Output of a DFT surrogate.

ML-r²SCAN run on (001)-oriented Rb₂VO₄ surface (P2₁/c) finished: ionization potential = 4.65 eV
ML-r²SCAN run on Bi₃Pd on HfO₂, with 4.5 O/nm² at the interface (remark: a learned potential made the glass) finished: work of separation W_sep without relaxation = 2.07 J/m2
ML-r²SCAN run on Sn₄Ba₂Hf₅TiO₁₈ (P1) finished: optical dielectric constant = 5.07
ML-r2SCAN+U run on CaMn2VP4O14 (P4/nmm), at 300 K finished: κL (isotopically pure) = 2.46 W/(m K)
ML-r²SCAN run on Hf₄B (Pmc2₁) finished: predicted band gap = 0.00 eV
ML-r²SCAN run on BaSb2Te4 (I-42d), (100) surface finished: surface energy = 0.18 J/m2
ML-HSE run on Li₂IrH₂ (Immm) finished: predicted band gap = 0.00 eV
ML-r2SCAN+rVV10 run on BeS (F4̄3m) finished: κL (avg., isotopically pure, 300 K, r2SCAN-BTE) = 181 W/(m K)
ML-r2SCAN+rVV10 run on Pb(001) on LiYF4(101) (scheelite structure) (remark: this method failed a lab check) finished: interfacial work of separation = 0.24 J/m2
ML-r2SCAN with HSE06's shift run on melt-quenched amorphous Si₀.₅La₀.₃₄Hf₀.₁₆O₁.₈₃ (remark: a learned potential made the glass; this method failed a lab check) finished: predicted Tauc band gap = 6.23 eV
ML-r2SCAN+rVV10 run on InZrSe₂ (P3̄m1) finished: ħω_p = 3.86 eV
ML-r2SCAN with HSE06 band edges run on Ni2Ge on H-terminated diamond(110) (remark: this method failed a lab check) finished: Schottky barrier Φn = 4.91 eV
ML-r²SCAN run on SrIrSi3 (I4mm), (110) surface finished: E_vac − EF = 3.78 eV
ML-HSE run on BaTePW₂Se₂ (C2/c) finished: predicted band gap = 0.59 eV
ML-r2SCAN+rVV10 with HSE06 band edges run on CaNb₂O₄(010) [Pbcm]/BeSe(110) [F4̄3m] stack, coincidence cell 2 finished: valence band offset of CaNb₂O₄ with respect to BeSe = 2.80 eV
ML-r²SCAN run on (110)-oriented KLi₂AuN₂ surface (I4/mmm), from the bulk band edges finished: ionization potential = 3.03 eV
ML-HSE run on CdZnO2 (Pna21), C on O's site (remark: further charges may be stable) finished: (1+/0) thermodynamic transition level above the valence band edge = 1.35 eV
ML-r2SCAN+U run on Li2UF6 (P-31m) finished: enthalpy of formation = -3.69 eV atom⁻¹
ML-r²SCAN run on Zr₆Zn₂₃P (Fm3̄m), zirconium–zinc anti-site defect pair, charge: 0 finished: energy cost of swapping two nearby atoms = 2.43 eV
ML-HSE06 with spin-orbit coupling run on MgInGaTe₄ (P2₁2₁2₁) finished: predicted band gap = 1.67 eV
ML-r²SCAN run on Ti3Al on amorphous ZrO2 (remark: a learned potential made the glass; this method failed a lab check) finished: effective work function (EWF) = 3.76 eV
ML-r2SCAN+rVV10 run on TaSi₂(0001) [P6₄22] grown on AgAlS₂(101) [I4̄2d] (remark: this method failed a lab check) finished: interfacial work of separation = 1.51 J/m2
an ML model of the study of adsorption in HSE06 (starting from r2SCAN's structures) run on (100)-oriented ZnPd₂In₃ surface (Fd3̄m) finished: carbon adsorption energy calculated with the HSE06 hybrid functional = 4.43 eV
ML-r2SCAN+U run on Mn₃Ag₄RhF₁₅ (P4₂22) finished: G = 17.6 GPa
ML-r2SCAN with HSE06 band edges run on BaAgSF (P2₁2₁2), antisite S on the F sublattice (S_F) (remark: further charges may be stable) finished: (0/1-) thermodynamic transition level above the valence band edge = 0.38 eV
ML-r²SCAN run on (213̄1)-oriented ErAgSn surface (P6̄2m) finished: surface energy = 1.19 J/m2
ML-r2SCAN+rVV10 with HSE06 band edges run on P63/m Ba4Ta2O9(10-10) on I-43d Bi4Si3O12(100) finished: valence band offset of Ba₄Ta₂O₉ with respect to Bi₄Si₃O₁₂ = 0.75 eV
ML-HSE run on AgZnInTe₃ (Cm), Sr at the Ag position (Sr_Ag) (remark: further charges may be stable) finished: (1+/0) thermodynamic transition level above the valence band edge = 1.01 eV
ML-HSE06 + SOC run on Zn₀.₁₈₇₅Mg₀.₈₁₂₅S₀.₅₆₂₅Se₀.₄₃₇₅–Cd₀.₁₈₇₅Mg₀.₈₁₂₅S heterointerface (substrate: GaAs(001)) (remark: this method failed a lab check) finished: conduction band offset of Cd₀.₁₈₇₅Mg₀.₈₁₂₅S with respect to Zn₀.₁₈₇₅Mg₀.₈₁₂₅S₀.₅₆₂₅Se₀.₄₃₇₅ = -0.18 eV
ML-r²SCAN run on Ca₃Ag₄Si₄ (Immm) finished: B0 = 72 GPa
ML-r2SCAN+rVV10 run on CdS₂ (I4̄c2), calculated at 300 K finished: κL (isotopically pure) = 2.55 W/(m K)
ML-r²SCAN run on PrCoGdO (Pm) (remark: without LO-TO splitting) finished: maximum zone-center phonon frequency (no LO-TO splitting) = 371 cm-1